Estimates for ideal, clean interfaces

According to surrogate r2SCAN+rVV10, an AuZn(110) (Pm-3m)/NbB(001) (Cmcm) junction has an interfacial work of separation of 3.27 J/m2.